# Properties predicted by machine learning for real and hypothetical materials (not simulated directly)

When NaFeVS3 [P21/m, No. 11] is calculated with ML-r2SCAN meta-GGA, the estimated band gap Eg is 0.1 eV.
When Sc3InGa2O9 [P-1, No. 2] is calculated with ML-DD-RSH-CAM with spin-orbit coupling, the estimated band gap Eg is 6.3 eV.
When GaCrSe3 [R3m, No. 160] is calculated with ML-HSE06 hybrid DFT, the estimated band gap Eg is 1.4 eV.
When BL NbTe2Cl2 is calculated with ML-r2SCAN+rVV10 (remark: this method failed a lab check), the energy per unit area required to separate the layers is 0.25 J/m2.
We ran ML-r2SCAN+rVV10 with HSE06 band edges on a film of P-3m1 MgCl2(0001) on Cmcm Sr2Ta2O7(010) and found that its VBO (film relative to the substrate) is -1.7 eV.
We ran ML-HSE06 hybrid DFT on a Zn substitutional on Ga in GaAs [P63mc, No. 186] (remark: further charges may be stable) and found that its ε(+1/0) − Ev is 0.0 eV.
When amorphous B52Al20Fe18Si10 oxynitride with 39% N is calculated with ML-r2SCAN+rVV10 (remark: a learned potential made the glass), the density ρ is 2.8 g/cm^3.
We ran ML-r2SCAN+rVV10 with HSE06 band edges on TiN(001) on Sr-terminated SrHfO3(101) (orthorhombic perovskite type) and found that its n-type Schottky barrier height is 1.2 eV.
When PuBr3 [P63/mcm] is calculated with ML-r2SCAN+U+rVV10 and HSE06, the clamped-ion dielectric permittivity ε(∞) is 3.9.
When a Cmcm Hf3AlN(021) contact on I41/amd CaAg2O2(101) is calculated with ML-r2SCAN+rVV10 with HSE06 band edges (remark: this method failed a lab check), the n-type Schottky barrier height is 0.5 eV.
When a-Mg0.58Si0.42O0.57N0.57 is calculated with ML-r2SCAN+rVV10 (remark: a learned potential made the glass), the tensile modulus is 150 GPa.
When the a-Be0.7Ta0.3O1.45/WSe2 monolayer heterojunction is calculated with ML-r2SCAN with hybrid band edges (remark: a learned potential made the glass; this method failed a lab check), the CBO (insulator relative to the semiconductor) is 1.4 eV.